Estimates, from a fitted model

Table. ML-estimated band gap [electronvolts].
Zn0.5Ni2.5P2O8 | 4.5
C₀.₉Si₀.₁O₂ | 8.0
AsS0.97Se0.03 (P21/c) | 2.3
Bi₂SiPbSe₄.₅S₁.₅ | 0.79
Os₂Sn₃Ce₄Li₂O₁₀ | 1.5
Ga₂GeS | 1.5
VLiTeO₄ | 2.2
ScLiCs₂Br₆ | 4.6
TbP2BiO8 (I41/amd) | 4.6
BaNa₃CB₅O₁₂ | 5.2
CdFeSiS₄ | 2.1
DyNd₂K₃Ge₂S₁₀ | 2.9
Ge₀.₁Pb₀.₉₆Se₀.₉S₀.₀₄ | 0.29
La₀.₉₆Lu₀.₀₄BiS₂O | 1.0
Ag₂BeGeS₄ | 2.9
K₂TeMo₃S₁₂ | 1.8
La₂ZnO₄ | 4.2
Zn₀.₉₂Cd₀.₀₈Te | 2.2
K0.9Li0.1InS2 | 3.1
Ga₂S₇Se₂ | 2.3
Cs₂Ti₀.₁₉Sn₀.₈₁Br₆ | 2.2
Cl₀.₉₈Co₀.₀₂O₂ (P4₂/mnm) | 3.6
Li₂BaK₄Ge₂Se₈ | 2.3
AsNaSe2O7 | 4.6